Surrogate-model predictions (not simulated directly)

GdScO3 (Pnma), O migration by the vacancy mechanism, charge: -2, path: the easiest by ML-HSE06 on a learned potential's paths → migration barrier 0.46 eV
a-In–Sb–Se (4 at.% In, 11 at.% Sb and 85 at.% Se) by ML-r2SCAN+rVV10 (remark: a learned potential made the glass) → Young's modulus 15.1 GPa
Y(0001)/TiN(110) interface by ML-r2SCAN+rVV10 (remark: this method failed a lab check) → work of separation 3.53 J/m²
Bi<sub>3</sub>C<sub>3</sub>O<sub>2</sub>F<sub>9</sub> (I4/mcm, No. 140) by ML-r2SCAN+rVV10 → estimated band gap 3.69 eV
AgTe<sub>2</sub>F<sub>9</sub> (P-1, No. 2), silver monovacancy (V<sub>Ag</sub>) by ML-HSE (remark: further charges may be stable) → transition level above valence band (0/-1) 1.00 eV
potassium mercury aluminum telluride KHg<sub>2</sub>AlTe<sub>4</sub> (C222<sub>1</sub>, No. 20), vacancy-mediated potassium self-diffusion, ion charge: 2, path: the easiest by ML-HSE06 on a learned potential's paths → migration barrier 0.88 eV
ordered AgAlTe<sub>1.5</sub>Se<sub>0.5</sub> (C2, No. 5), manganese-on-aluminum substitution (Mn<sub>Al</sub>), at the allowed chemical potentials that minimize its formation energy by ML-r2SCAN+rVV10 with HSE06 band edges (remark: further charges may be stable) → formation energy with Fermi level in mid gap 0.12 eV
MgMo6GaGe5 (P212121) by ML-r²SCAN → energy of formation -0.14 eV per atom
BeTiPHN4 (P-1, No. 2), at a temperature of 300 K by ML-r²SCAN → isotopically pure lattice thermal conductivity 20.6 W/(m K)
yttrium sodium fluoride Y<sub>2</sub>NaF<sub>7</sub> (R-3m, No. 166) by ML-r²SCAN → electronic permittivity 2.20
InSb/GaSb heterojunction, (001) orientation, at the in-plane lattice constant of AlSb by ML-HSE06 with spin–orbit coupling (remark: this method failed a lab check) → electron barrier from the first layer into the second 0.09 eV
Na<sub>3</sub>Ba<sub>3</sub>BP<sub>4</sub> (P6<sub>3</sub>mc, No. 186) by ML-r2SCAN and r2SCAN+rVV10 → static permittivity 14.2